According to ML-r²SCAN+rVV10, Ba2 Hg1 S3 [Pnma] has a Debye temperature of the mean phonon frequency of 265 K.
At the ML-r2SCAN level, Li6CrSiS4O4 [P-1] shows a Debye temperature of the mean phonon frequency of 666 K.
At the ML-r2SCAN level, Gd1 O3 Yb1 [R3c] shows a Debye temperature of the mean phonon frequency of 541 K.
At the ML-r2SCAN level, Hf1 Pd2 Ta1 [P63/mmc] shows a Debye temperature of the mean phonon frequency of 242 K.
According to ML-r²SCAN+rVV10, Au2 S2 Sr1 [I41/amd] has a Debye temperature of the mean phonon frequency of 291 K.
At the ML-r²SCAN+rVV10 level, B1 Cs1 P4 Si3 [Cmmm] shows a Debye temperature of the mean phonon frequency of 622 K.
At the ML-r2SCAN level, In1 O2 [P42/mnm] shows a Debye temperature of the mean phonon frequency of 637 K.
According to ML-r²SCAN+rVV10, Ag2 Al1 Sc1 Se4 [R3m] has a Debye temperature of the mean phonon frequency of 276 K.